Machine-learning estimates (not first-principles results):

Task: estimate the ML-r²SCAN+rVV10 with HSE06 band edges result for the KI(100) (Fm-3m)/SnS(100) (Pnma) heterojunction.
Answer: E_v(film) - E_v(substrate) -1.4 eV